MgF$_2$(101)–Pd(111) interface; ML-r2SCAN+rVV10 with HSE06 band edges; electron injection barrier: 3.94 eV
Cs$_2$WS$_4$ in Pnma, No. 62; ML-r2SCAN and r2SCAN+rVV10; static dielectric constant: 6.37